* C<sub>15</sub>H<sub>17</sub>NO (P2<sub>1</sub>): ML-r2SCAN+rVV10 rigidity modulus 5.1 GPa
* double-layer SrHBr: ML-r2SCAN+rVV10 (remark: this method failed a lab check) W<sub>sep</sub> 0.320 J/m²
* Hf<sub>4</sub>Mn<sub>5</sub>In (P4/mmm): ML-r2SCAN formation enthalpy -0.08 eV/atom
* a-WZrAlO<sub>x</sub> (W:Zr:Al = 62:26:12): ML-r2SCAN+rVV10 (remark: a learned potential made the glass) formation energy -2.63 eV/atom
* a-In-O-N (N/(N+O) = 0.4): ML-r2SCAN with HSE06's shift (remark: a learned potential made the glass; this method failed a lab check) estimated Tauc-plot optical bandgap 1.54 eV
* K<sub>4</sub>Mg<sub>2</sub>OsTaO<sub>6</sub>F<sub>6</sub> (P4/mmm): ML-HSE06 estimated energy band gap 1.93 eV
* a-Si-Lu-O-N (cation ratio Si:Lu = 90:10, N/(N+O) = 0.85): ML-r2SCAN+rVV10 (remark: a learned potential made the glass) Young's modulus (Y) 215 GPa
* CaZr on amorphous ZrO2: ML-r2SCAN (remark: a learned potential made the glass; this method failed a lab check) effective work function 3.57 eV
* pyrite-type iridium disulphide, (1 1 0) face: ML-r2SCAN γ<sub>surf</sub> 0.84 J/m²
* AlGaAs (Al content 43.75%)/InAlAs (In content 6.25%) interface on a (001) InP substrate: ML-HSE06+SOC (remark: this method failed a lab check) valence-band offset (first layer minus the second layer) 0.31 eV
* Rb<sub>2</sub>SnSb<sub>2</sub>Se<sub>6</sub> (P-3): ML-HSE06 estimated energy band gap 1.33 eV
* ThTc<sub>2</sub>Ge (Fm-3m), (1 0 0) face: ML-r2SCAN γ<sub>surf</sub> 0.92 J/m²